Machine-learning estimates, not calculations

Fd-3m LaMg2(100) on Fm-3m HoTe(100) was studied in ML-r2SCAN+rVV10, where its ideal work of separation (W_sep) equals 1.36 J/m².
P-3m1 Sm2O2S(0001) on I-42d MgGeP2(100) was studied in ML-r2SCAN+rVV10, where its ideal work of separation (W_sep) equals 0.74 J/m².
Pt3Ge2(100) (Pnma)/Ni3C(11-23) (R-3c) was studied in ML-r2SCAN+rVV10, where its ideal work of separation (W_sep) equals 3.33 J/m².
Within ML-r2SCAN+rVV10, Fm-3m Cu(111) on P4/nmm SnO(001) (remark: this method failed a lab check: work of separation) is found to have an ideal work of separation (W_sep) of 1.35 J/m².